Compound & Method & Remark & Effective work function [eV] \\
\hline
amorphous ZrO2 with a crystalline HfRuC2 overlayer & ML-r²SCAN & a learned potential made the glass; this method failed a lab check & 4.19 \\
crystalline HfPt on amorphous Al2O3 with 2 O/nm² between them & ML-r²SCAN & a learned potential made the glass; this method failed a lab check & 3.91 \\